Estimates, from a fitted model

# ML-estimated heat of formation [eV/atom]; ML-estimated melting point [kelvins]; ML-estimated thermal conductivity [W/(m K)]
Al₂MoO₆ = -2.7 1749 9.3
BaI₃F₁₇ = -1.9 421 0.69
GdZn3 = -0.37 1224 18.0
Br4N6O2 [P21/c] = 0.18 280 1.57
MnI₄ = -0.43 617 0.94
YS₆ = -0.8 716 2.93
CuI₂ = -0.23 649 1.48
RbAgSe = -0.79 1096 0.88
Ru₉O₂₆ [P2/c, monoclinic] = -0.9 1091 8.0
PrFeGe₂ = -0.61 1438 2.87
CsGeSN = -0.69 1008 1.94
LaDySe₃ = -2.2 1841 1.14
MnCu₂O₄ = -1.2 1305 3.47
ScCr₃ = 0.01 1732 24.1
Co₃Cu = 0.01 1456 107
Cs3LiCl4 = -2.3 807 0.59
NiOsO3 = -1.1 1557 8.2
Cu₃Al₂(GeO₄)₃ = -2.0 1657 4.99
KAsI₄F₈ = -1.6 423 0.72
LaNi₄Sn = -0.41 1452 12.1
Si3Co = -0.19 1274 21.6
MgF₂(H₂S)₆ = -0.64 425 1.42
Zn₂Ge = -0.04 789 21.4
YCr = 0.07 1438 5.9
LiV₂B₃O₁₀ = -2.5 1006 3.35
Cu0.92Co2.07Se1.2S2.8 = -0.47 1198 4.92
Pr₅Tl₂₄ = -0.27 911 20.9
GeCCl₆ = -0.67 230 1.36
Li₂O₃ = -1.2 787 3.73
CoBr3 = -0.59 503 1.28
Cs₁₀Na₃Nd₃Cd₂Cl₂₆ = -2.3 968 0.462
GdAsCl₈ = -1.4 448 1.12